ML-r2SCAN+U gives Zr2NbV5O16 in Cc a vibrational free energy (600 K) of -30 meV/atom.

ML-HSE06+D3 predicts that SrMg(SH)SBr in P2_1/m has an estimated band gap with spin-orbit coupling of 4.19 eV.

ML-DFT (r2SCAN) predicts that CuMo2O7 in Pa-3 has a volume of 16.5 Å³/atom.

ML-DFT (r2SCAN) gives BaSr4O5 in C2/m an estimated least direct gap with spin-orbit coupling of 3.42 eV.